All results below come from a machine-learned surrogate that estimates what the named method would give; none is a calculation or measurement. Some random noise has been added.

According to surrogate DFT-HSE06, the E_bind for neutral defects (energy released on pairing) for the In_Ge–O_Si pair in zinc-blende SiGe (atomically ordered alloy) equals 2.1 eV.
Using surrogate DFT-r2SCAN, we find that the relaxed adhesion energy (work per area to split the interface, minimized over which surface keeps the impurity) for Co (0001) in contact with Al-terminated LiAlO2 (101) (γ-LiAlO2 type) across an interface containing an amount of H equivalent to 0.25 ML (remark: not checked against measurements) is 1.2 J/m².
The surrogate DFT-HSE06 value of the pairing energy (energy released on pairing) for neutral defects for Ag replacing Al neighboring P replacing O in rhombohedral lanthanum aluminum oxide is about 1.10 eV.
Within the surrogate DFT-r2SCAN approximation, the work of separation (relaxed, with the impurity staying on whichever surface gives the lower energy) for Os (0001) bonded to CaF2 (111) (fluorite type) with 6.7 atoms of Cr per square nanometre in between (remark: not checked against measurements) takes the value 1.11 J/m².
Q: What is the surrogate DFT-HSE06 binding energy Eb (neutral pair from neutral constituents, energy released on pairing) for a nearest-neighbor Na_Si–Y_Si pair in silicon-I? A: 2.8 eV.
For the (Na_i + In_W) complex in 2H-tungsten diselenide (P6_3/mmc), surrogate DFT-HSE06 gives the complex binding energy (isolated defects minus complex) for neutral defects as about 1.31 eV.
Surrogate DFT-r2SCAN | one Zr atom in an interstitial position at the buried interface of Ru-covered SiGe (001) (remark: an idealized interface) | interface segregation energy | -3.2 eV
Within surrogate DFT-r2SCAN, the interfacial work of separation (both surfaces relaxed, impurity retained by the one that binds it more strongly) for W (110) on TiC (110) (rock salt type) with 0.82 ML of B between them (remark: not checked against measurements) comes to about 3.7 J/m².
For Cr (110) on VN (110) (rock salt type) with 4.2e14 atoms/cm² of P trapped beneath the film (remark: not checked against measurements), the relaxed work of separation expected from surrogate DFT-r2SCAN is 2.0 J/m².
